Properties predicted by machine learning for real and hypothetical materials (not simulated directly)

- trigonal Co2ReAl3(11-20) slab (space group P-3m1): ML-r2SCAN E_vac − E_F 4.9 eV
- amorphous Fe62Ta25P13: ML-r2SCAN (remark: a learned potential made the glass) gravimetric density 10.6 g/cm^3
- orthorhombic silver sulfate (011)/cubic YNiBi (110) stack: ML-r2SCAN+rVV10 (remark: this method failed a lab check) ideal work of separation 1.8 J m-2
- CoBeSi2 (space group I-4m2): ML-r2SCAN estimated electronic band gap 0.0 eV
- Li2Al2As2O9 (space group Pbam), C on As's site: ML-r2SCAN with HSE06 band edges (remark: further charges may be stable) trap level E_t − E_v (0/-) 2.1 eV
- amorphous SiO2/HfO2 gate stack with 75% Cs–25% Y oxide dipole layer: ML-r2SCAN (remark: a learned potential made the glass; this method failed a lab check; the HfO2 is largely crystalline) change in threshold voltage -1.79 V
- monoclinic C16H13NO2S(010) slab (space group Cc), from the bulk band edges: ML-HSE06 ionisation energy 5.8 eV
- RaHfN2 (space group P4/nmm), Ni on N's site: ML-r2SCAN with HSE06 band edges (remark: further charges may be stable) trap level E_t − E_v (+/0) 1.2 eV